In place of calculations or measurements, all entries below give a machine-learned model's estimate of what the named method would yield. Some random noise has been added.

Our estimated HSE06 estimate of the pairwise binding energy for bixbyite Y2O3 containing P on the O sublattice and interstitial Ta as nearest neighbours (remark: all defects neutral) is about 4.7 eV.
The segregation energy (dopant energy at the best interface site minus that inside the semiconductor) for the C-on-Ge substitution at the CaSi/Ge(001) interface (remark: an idealized interface), according to estimated r2SCAN, is -0.4 eV.
Entry for SiGe, ordered as zinc blende (the real alloy is random) with Ag on the Ge sublattice sitting right next to one Al atom in an interstitial position: estimated HSE06 binding energy (cost of moving the two defects far apart, all species neutral) = 2.8 eV.
The table lists the estimated r2SCAN+rVV10 work of separation (relaxed, with the impurity staying on whichever surface gives the lower energy) for a layer of TiN(001) on a substrate of CoSi(001) (FeSi structure) with O impurities at 3.9e14 cm⁻² sandwiched between them (remark: this method has passed no lab check, and failed one on pairs that react) as 2.07 J/m².
The segregation energy (negative when the best interface site is more stable than a site inside the semiconductor) that estimated r2SCAN assigns to the W interstitial at the boundary between Si(111) and a film of ZrC (rock salt) (remark: an idealized interface) is -2.3 eV.
Modelling the Er3Si5/Ge(110) heterointerface hosting the Hf_i defect (remark: an idealized interface) with estimated r2SCAN, one finds that the bulk-to-interface segregation energy is -2.4 eV.
In the case of an interface holding Mg at a dose of 1.1e15 cm^-2 between Cd(0001) and YF3(010) (β-YF3 structure) (remark: not checked against measurements), the interfacial work of separation from estimated r2SCAN is 0.24 J/m2.
Note that the estimated r2SCAN segregation energy for an interface between Ti5Si3 and Ge(001) containing one Mo atom in an interstitial position (remark: an idealized interface) is -3.3 eV.
For a system consisting of Cd on the Ca sublattice directly beside an extra Mn atom between lattice sites in fluorite CaF2, the estimated HSE06 pair stabilization energy (energy saved by combining two neutral defects into a neutral complex) is 1.2 eV.
Note that the estimated r2SCAN segregation energy (negative when the best interface site is more stable than a site inside the semiconductor) for Al substituting for Si at an interface site in the PdGe/Si(001) stack (remark: an idealized interface) is -0.95 eV.
Next is a single vanadium interstitial at the interface between amorphous Al0.6Nd0.4O1.5 and Si(001) (remark: an idealized interface; a learned potential made the glass), where estimated r2SCAN puts the segregation energy per dopant atom at -0.3 eV.
Within the estimated r2SCAN approximation, the relaxed separation work for a film of Zr(0001) on A-type sesquioxide-type La2O3(0001) with S at a coverage of 1/4 ML at the interface (remark: not checked against measurements) takes the value 1.71 J/m2.
For the impurity-modified work of separation for a film of Ga(010) on rutile-type TiO2(110) with an amount of F equivalent to 1/3 ML at the interface (remark: not checked against measurements), the estimated r2SCAN value is 1.0 J/m2.
Entry for Y substituting for Ge paired with the Mn_Ge substitutional defect at nearest-neighbour distance in Ge: estimated HSE06 binding energy (energy released when two neutral defects form a neutral pair) = 1.7 eV.
Estimated HSE06 predicts the pair binding energy for an extra Cr atom on the monolayer in the first coordination shell of a single O adatom in monolayer MoTe2 (remark: all defects neutral) to be 0.8 eV.
The value we adopt for the estimated HSE06 pair stabilization energy (energy saved by combining two neutral defects into a neutral complex) of a single O adatom adjacent to Si on the Mo sublattice in monolayer MoS2 is about 1.0 eV.
In the estimated r2SCAN description of a single Ru interstitial at the interface between LaSi2 and Ge(001) (remark: an idealized interface), the segregation energy (negative when the best interface site is more stable than a site inside the semiconductor) is -3.4 eV.
At the estimated HSE06 level, the interstitial trapping energy for the complex formed when a single Hf interstitial joins the Sn3V cluster in silicon (remark: all defects neutral) is 1.86 eV.
